Predictions of a model fitted to DFT for real and hypothetical materials (not first-principles results):

AlGaSb (56.25% Al)/Al0.625Ga0.375As0.0625Sb0.9375 heterojunction grown on InP(001) by ML-HSE06 + SOC (remark: this method failed a lab check) -> valence band lineup (first layer measured from the second layer) 0.08 eV
SrF2 (110)/Li3N (11-20) junction, fit 2 by ML-r²SCAN+rVV10 (remark: this method failed a lab check) -> work of separation (WoS) 0.99 J/m²
ThLaSe6 in bilayer form by ML-r²SCAN+rVV10 (remark: this method failed a lab check) -> reversible work of separation per unit interface area 0.348 J/m²
Sr4V2O9 (P63/m) by ML-r²SCAN -> low-frequency dielectric constant 12.5